# Estimates from a network trained on simulations for real and hypothetical materials

ML-r²SCAN run on Ca2RhSnGe (space group C2/m) finished: interband ε2 (0.75 eV) = 25.2